Rough figures, taken from calculations and perturbed at random

crystal & symmetry & case & method & remark & result \\
\hline
litharge-type SnO & - & vacant Sn site as a nearest neighbour of the Sn monovacancy & approximate HSE06 & v_Sn–v_Sn(-4) may not be converged & binding energy for v_Sn(-2) + v_Sn(-2) → v_Sn–v_Sn(-4) -0.62 eV \\
β-Ga2O3 & C2/m & first-neighbour pair formed by one Mg atom in place of a host Ga atom and substitutional Cl on the O site & approximate HSE06 & - & binding energy with pair and constituents neutral 4 eV \\
wurtzite GaN & P63mc & Ca atom occupying a Ga site beside an As atom occupying a N site & approximate HSE06 & As_N–Ca_Ga can rearrange into a lower defect & stabilization energy of the pair in As_N(0) + Ca_Ga(0) → As_N–Ca_Ga(0) 0.15 eV \\
rutile SnO2 & - & In occupying one Sn site next to the N-on-O substitution & approximate HSE06 & - & binding energy in the neutral charge state 0.39 eV \\
HfZrO4 & Pc & Ga in place of one Hf atom paired with substitutional Y on the Hf sublattice, an ordered alloy & approximate HSE06 & the host may rearrange around Ga_Hf–Y_Hf(+2); the host may rearrange around Ga_Hf(+1); the host may rearrange around Y_Hf(+1) & binding energy (positive if they attract) (Ga_Hf(+1) + Y_Hf(+1) → Ga_Hf–Y_Hf(+2)) 0.85 eV \\
α-Al2O3 & R-3c & C_O-Cu_i complex & approximate HSE06 & a level of C_O–Cu_i may be missing & charge-neutral pair binding energy 5.44 eV \\
monoclinic HfO2 & - & Sr_Hf-W_Hf pair & approximate HSE06 & - & binding energy (positive if they attract) (Sr_Hf(-2) + W_Hf(+2) → Sr_Hf–W_Hf(0)) 1.1 eV \\
α-quartz SiO2 & - & single Sn atom replacing Si in the first coordination shell of the V_O defect & approximate HSE06 & Sn_Si–v_O(+2) may not be converged & binding energy (positive if they attract) (Sn_Si(0) + v_O(+2) → Sn_Si–v_O(+2)) 1.23 eV \\
InGaZnO4 & P2/m & Sn substituting for In next to substitutional Mg on the Zn site, an ordered alloy & approximate HSE06 & - & fixed-charge binding energy for Mg_Zn(0) + Sn_In(+1) → Mg_Zn–Sn_In(+1) -0.05 eV \\
monoclinic ZrO2 & - & Hf occupying one Zr site next to one F atom in place of a host O atom & approximate HSE06 & - & binding energy (positive if they attract) (F_O(0) + Hf_Zr(0) → F_O–Hf_Zr(0)) -0.07 eV \\
cubic In2O3 & - & Zn_In substitutional defect immediately neighbouring W at a site normally held by In & approximate HSE06 & - & binding energy for all-neutral constituents 3.24 eV \\
diamond cubic Si & - & Cu interstitial beside In substituting for Si & approximate HSE06 & - & binding energy with pair and constituents neutral 1.33 eV \\
Si2N2O & Cmc21 & Al_Si-B_Si pair & approximate HSE06 & - & energy gain upon Al_Si(-1) + B_Si(0) → Al_Si–B_Si(-1) 0.47 eV \\
rutile TiO2 & - & first-neighbour pair formed by a vacancy on the O sublattice and the Ti monovacancy & approximate HSE06 & sensitive to the host's soft mode; the host may rearrange around v_O–v_Ti(+2); a lower state of v_O–v_Ti(+2) may be missing; the host may rearrange around v_Ti(0) & pair binding energy for a Fermi level at the host's own trapped hole's level 0.18 eV \\
4H-SiC & P63mc & Sc substituting for Si beside Ge replacing a Si atom & approximate HSE06 & - & binding energy with the Fermi level at mid-gap -0.1 eV \\
tetragonal SrTiO3 & I4/mcm & nearest-neighbour pair of Sc substituting for Ti and F on the O sublattice & approximate HSE06 & sensitive to the host's soft mode; the perfect host can distort, which the reference lacks & binding energy (positive if they attract) (Fermi level at the host's own trapped hole's level) -0.4 eV \\